Neither calculated nor measured, every value below is a machine-learned model's estimate of what the named method would find. Some random noise has been added.

With the ML-DFT-r2SCAN functional, the segregation energy per atom (most stable interface position minus a position inside the semiconductor) for P substituting for Si at the interface of NbC on SiGe(110) (remark: an idealized interface) works out to -1.5 eV.
Evaluating the binding energy of the complex (neutral defects, positive = bound) for Ba on Zn's site next to N on O's site in InGaZnO4 (P2/m, an ordered alloy) with ML-DFT-HSE06 gives -0.1 eV.
With exchange and correlation described by ML-DFT-HSE06, the binding energy (neutral pair from neutral constituents, positive if bound) for the Cu-Ni pair (Cu_i–Ni_i) in Si is about 0.6 eV.
Result for Cr(110) on NiGe(210) with Cl at an areal density of 4.0 nm^-2 where the two meet (remark: not checked against measurements), ML-DFT-r2SCAN level, relaxed work of separation (impurity left on the energetically preferred surface): 1.31 J/m².
The interfacial segregation energy that ML-DFT-r2SCAN assigns to an extra Na atom between lattice sites at the Pb/Si(100) interface (remark: an idealized interface) is -2.41 eV.
For the Au3Cu/Si(100) interface with an interstitial C atom (remark: an idealized interface), ML-DFT-r2SCAN gives the segregation energy (energy change on moving the dopant from inside the semiconductor to its most stable interface site) as -1.09 eV.
The ML-DFT-r2SCAN result for the minimum segregation energy (interface minus semiconductor interior, at the most favourable site) of the Fe_i defect at the interface that Ge(111) forms with Zr3Si2 (remark: an idealized interface) is -2.7 eV.
When a Re-for-Zn substitution adjacent to interstitial Mo (Re(Zn)–Mo(i)) in wurtzite ZnO (P6_3mc) is treated with ML-DFT-HSE06, the E_bind (positive means attraction) for neutral defects is 3.5 eV.
Using ML-DFT-HSE06, we find that the E_bind for neutral defects (> 0 is attractive) for germanium on the aluminum site next to titanium on the aluminum site in rhombohedral LaAlO3 (R-3c) is 0.30 eV.
The ML-r²SCAN+rVV10 prediction for the relaxed separation energy per unit area of an interface holding C at a dose of 7.2e14 cm^-2 between W(110) and ZrN(001) (remark: this method has passed no lab check, and failed one on pairs that react) is 3.2 J/m².
The interstitial trapping energy that ML-DFT-HSE06 assigns to an extra Sc atom between lattice sites bound to the CV cluster in silicon-I (remark: all defects neutral) is about 4.7 eV.
ML-DFT-HSE06 | the (As_O–Hᵢ) defect complex in cubic scandium oxide | pair binding energy (neutral defects, energy released on pairing) | about 2.41 eV
Question: For substitutional P at the interface that Si(111) forms with Hf5Si3 (remark: an idealized interface), what is the interfacial dopant segregation energy in ML-DFT-r2SCAN? Answer: -1.46 eV.
Turning to one Be atom in place of a host Si atom in the interfacial region of Rh2Sn/Si(111) (remark: an idealized interface), the ML-DFT-r2SCAN dopant segregation energy amounts to -1.7 eV.
The ML-DFT-r2SCAN prediction for the interfacial segregation energy of an extra Mo atom between lattice sites where Pt3Si meets SiGe(100) (remark: an idealized interface) is -2.0 eV.
Modelling the Fe(110)/Pt-terminated PtCoO2(0001) boundary decorated with H at a coverage of 1/2 ML (remark: this method has passed no lab check, and failed one on pairs that react) with ML-r²SCAN+rVV10, one finds that the interfacial work of separation (both surfaces relaxed, impurity retained by the one that binds it more strongly) is 4.1 J/m².
Entry for a sodium–vacancy defect pair (NaSi–VSi) in 3C-SiC: ML-DFT-HSE06 association energy (positive if bound) for neutral pair from neutral constituents = 3.00 eV.
With exchange and correlation described by ML-DFT-HSE06, the binding energy (positive = bound) for neutral defects for the S(i)-Hf(i) associate in θ-Al2O3 is about 5.79 eV.
